A fitted model's guesses for known or invented materials (not simulated directly).

We ran ML-HSE06 on Bi2GeO5 (#62) and found that its ε∞ is 4.7.
When AlLiF4 (#88) is calculated with ML-HSE06, the ε∞ is 1.9.
When CdCa3Rb4P2O11 (#64) is calculated with ML-r2SCAN, the optical dielectric constant calculated with r2SCAN is 2.9.
We ran ML-r2SCAN and r2SCAN+rVV10 on Tl2SiSe3 (#2) and found that its ε∞ is 7.4.
When Sr2CuO2IBr (P-1) is calculated with ML-HSE06, the ε∞ is 3.9.
We ran ML-HSE06, on the structure from r2SCAN on Ti2IClO7 (I-4m2) and found that its optical dielectric constant ε∞ calculated with HSE06 is 4.4.
When AgLaO2 (#166) is calculated with ML-B3LYP, the ε∞ is 4.0.
We ran ML-r2SCAN+U and HSE06 on TaFeMn2O6 (#146) and found that its ε∞ is 5.0.
We ran ML-HSE06, on the structure from r2SCAN+rVV10 on SnSe (#160) and found that its optical dielectric constant ε∞ calculated with HSE06 is 25.
We ran ML-r2SCAN on Na3PrSe3 (R-3) and found that its ε∞ is 4.6.
When Ge3Ir2S3 (R-3) is calculated with ML-r2SCAN, the optical dielectric constant calculated with r2SCAN is 12.
When Fe3Co2P4O17 (Pnma) is calculated with ML-HSE06, the ε∞ is 3.5.
We ran ML-r2SCAN+U and HSE06 on SiHg2MoF12 (P213) and found that its ε∞ is 2.4.
We ran ML-r2SCANh on CaAl2GeO6 (R-3) and found that its ε∞ is 3.0.
When B2Te2S (#12) is calculated with ML-HSE06, the ε∞ is 7.4.
When PTeSe3 (#14) is calculated with ML-HSE06, the ε∞ is 8.
We ran ML-HSE06 on NiSiB2O6 (#148) and found that its ε∞ is 3.3.
We ran ML-HSE06 on Ba2GdTaMnO7 (P-1) and found that its ε∞ is 4.2.
When HgCu2GeTe3S (#148) is calculated with ML-r2SCAN, the optical dielectric constant calculated with r2SCAN is 16.
When AuSr2LiAs2 (#187) is calculated with ML-r2SCAN, the optical dielectric constant calculated with r2SCAN is 11.
We ran ML-HSE06 on GePt7Se16 (#42) and found that its ε∞ is 14.
We ran ML-HSE06, on the structure from r2SCAN on Mo2Zn3O9 (#167) and found that its optical dielectric constant ε∞ calculated with HSE06 is 3.4.
When MoSi2O7 (#9) is calculated with ML-HSE06, the ε∞ is 2.7.
When Li3N (Fm-3m) is calculated with ML-HSE06, the ε∞ is 4.8.
When LaCsO3 (P-1) is calculated with ML-r2SCAN, the ε∞ is 3.4.
We ran ML-r2SCAN on W2NbMg2Li3O12 (#2) and found that its optical dielectric constant calculated with r2SCAN is 4.1.
When CoTiO3(OH) (Pmc21) is calculated with ML-HSE06, on the structure from r2SCAN+U, the ε∞ is 4.8.
When InScSe3O12 (#14) is calculated with ML-r2SCAN, the ε∞ is 2.9.
We ran ML-HSE06 on Ba3Si2P4 (P21/c) and found that its ε∞ is 7.9.
We ran ML-HSE06 on Zn2Ag2ZrS5 (C2/m) and found that its ε∞ is 6.9.
We ran ML-r2SCAN+U and HSE06 on NiCoSrRb5Te2O10 (#62) and found that its ε∞ is 3.1.
When MgF2 (#33) is calculated with ML-r2SCAN, the optical dielectric constant calculated with r2SCAN is 1.9.